Estimated by a model fitted to DFT

compound	symmetry	case	theory	remark	result
ferroelectric orthorhombic HfO2	-	interstitial C next to interstitial F	ML-HSE06	-	binding energy (positive if they attract) (C_i(-2) + F_i(-1) → C_i–F_i(-3)) 0.18 eV
zinc-blende SiGe	-	Ga on the Si site beside substitutional Al on the Ge sublattice, an ordered alloy	ML-predicted HSE06	shallow levels aren't counted	-1/-2 thermodynamic level below the CBM 0.7 eV
HfSiO4	I41/amd	complex of one Fe atom in place of a host Si atom and C at an interstitial site at nearest-neighbour separation	surrogate HSE06	-	binding energy (positive if they attract) (Fermi level at the conduction band's bottom) -1.13 eV
alpha-quartz SiO2	P3221	magnesium on the silicon site next to interstitial sodium	ML-estimated HSE06	-	equilibrium binding energy at the valence band's top 0.1 eV